ML estimates for possibly hypothetical materials (not calculations).

BL CoMnS4
functional: ML-r2SCAN+rVV10
remark: this method failed a lab check
separation energy per unit area: 0.45 J m⁻²

BL LiSbO2
functional: ML-r2SCAN+rVV10
remark: this method failed a lab check
separation energy per unit area: 0.28 J m⁻²

BL La2PBr2
functional: ML-r2SCAN+rVV10
remark: this method failed a lab check
separation energy per unit area: 0.20 J m⁻²

bilayer Nb2Te3
functional: ML-r2SCAN+rVV10
remark: this method failed a lab check
separation energy per unit area: 0.37 J m⁻²

bilayer Pt(OH)2
functional: ML-r2SCAN+rVV10
remark: this method failed a lab check
separation energy per unit area: 0.72 J m⁻²

bilayer RuOsS4
functional: ML-r2SCAN+rVV10
remark: this method failed a lab check
separation energy per unit area: 0.46 J m⁻²

BL Pd2AsTe2
functional: ML-r2SCAN+rVV10
remark: this method failed a lab check
separation energy per unit area: 0.52 J m⁻²

BL Ta2Pd3S5
functional: ML-r2SCAN+rVV10
remark: this method failed a lab check
separation energy per unit area: 0.38 J m⁻²

bilayer WS2 (group 160)
functional: ML-r2SCAN+rVV10
remark: this method failed a lab check
separation energy per unit area: 0.34 J m⁻²

BL CrSBr
functional: ML-r2SCAN+rVV10
remark: this method failed a lab check
separation energy per unit area: 0.24 J m⁻²

BL GeAs2
functional: ML-r2SCAN+rVV10
remark: this method failed a lab check
separation energy per unit area: 0.32 J m⁻²

bilayer KGe3H3O3
functional: ML-r2SCAN+rVV10
remark: this method failed a lab check
separation energy per unit area: 0.29 J m⁻²

BL SrInSe3
functional: ML-r2SCAN+rVV10
remark: this method failed a lab check
separation energy per unit area: 0.32 J m⁻²

BL Zr5P2Te4
functional: ML-r2SCAN+rVV10
remark: this method failed a lab check
separation energy per unit area: 0.38 J m⁻²

bilayer CdC4N2H4Cl2
functional: ML-r2SCAN+rVV10
remark: this method failed a lab check
separation energy per unit area: 0.32 J m⁻²

BL CoPtTe4
functional: ML-r2SCAN+rVV10
remark: this method failed a lab check
separation energy per unit area: 0.72 J m⁻²

BL SrB2Se6
functional: ML-r2SCAN+rVV10
remark: this method failed a lab check
separation energy per unit area: 0.35 J m⁻²

BL Bi2Te3
functional: ML-r2SCAN+rVV10
remark: this method failed a lab check
separation energy per unit area: 0.30 J m⁻²

BL SnI2
functional: ML-r2SCAN+rVV10
remark: this method failed a lab check
separation energy per unit area: 0.19 J m⁻²

BL VO2Br
functional: ML-r2SCAN+rVV10
remark: this method failed a lab check
separation energy per unit area: 0.24 J m⁻²

BL CuF(OH)
functional: ML-r2SCAN+rVV10
remark: this method failed a lab check
separation energy per unit area: 0.86 J m⁻²

BL VTi2Te2
functional: ML-r2SCAN+rVV10
remark: this method failed a lab check
separation energy per unit area: 0.38 J m⁻²

BL InCl2
functional: ML-r2SCAN+rVV10
remark: this method failed a lab check
separation energy per unit area: 0.20 J m⁻²

BL SnBi2Se2S2
functional: ML-r2SCAN+rVV10
remark: this method failed a lab check
separation energy per unit area: 0.29 J m⁻²

BL Co(OH)2
functional: ML-r2SCAN+rVV10
remark: this method failed a lab check
separation energy per unit area: 0.62 J m⁻²

bilayer FeCl2O8
functional: ML-r2SCAN+rVV10
remark: this method failed a lab check
separation energy per unit area: 0.21 J m⁻²

bilayer Cr3Te4
functional: ML-r2SCAN+rVV10
remark: this method failed a lab check
separation energy per unit area: 0.39 J m⁻²

BL GaSiCl
functional: ML-r2SCAN+rVV10
remark: this method failed a lab check
separation energy per unit area: 0.21 J m⁻²

BL Mg2In2Te5
functional: ML-r2SCAN+rVV10
remark: this method failed a lab check
separation energy per unit area: 0.24 J m⁻²

bilayer HfOBr2
functional: ML-r2SCAN+rVV10
remark: this method failed a lab check
separation energy per unit area: 0.23 J m⁻²

BL ZrNbS4
functional: ML-r2SCAN+rVV10
remark: this method failed a lab check
separation energy per unit area: 0.33 J m⁻²

bilayer LiTa2S4
functional: ML-r2SCAN+rVV10
remark: this method failed a lab check
separation energy per unit area: 0.39 J m⁻²